Estimated by a model fitted to DFT

orthorhombic PtGe₂(010)/tetragonal PdHg(110) junction by ML-r2SCAN+rVV10 → work of separation per unit area 1.87 J/m^2
orthorhombic BaSiN₂(010)/hexagonal Si₃N₄(10-10) junction by ML-r2SCAN+rVV10 → work of separation per unit area 2.17 J/m^2
monoclinic TiS₃(001)/orthorhombic Pb₃O₄(100) junction by ML-r2SCAN+rVV10 → work of separation per unit area 0.29 J/m^2
perovskite Ti₃AlC(111)/cubic V₃Ge(111) junction by ML-r2SCAN+rVV10 → work of separation per unit area 4.56 J/m^2